Rough figures, taken from calculations and perturbed at random

Task: estimate the approximate HSE06 result for a nearest-neighbor pair of a H_i interstitial and a N atom occupying an O site in m-HfO2.
Answer: complex binding energy, N_O(-1) + H_i(+1) → N_O–H_i(0) 0.99 eV